Within ML-r2SCAN, the amorphous HfO2/crystalline Pd3V interface, with 4.5 interfacial O atoms per nm² (remark: a learned potential made the glass; this method failed a lab check) is found to have an EWF of 5.1 eV. Within ML-r2SCAN, the amorphous HfO2/crystalline Zr3MoN4 interface, with 2 interfacial O atoms per nm² (remark: a learned potential made the glass; this method failed a lab check) is found to have an EWF of 4.0 eV.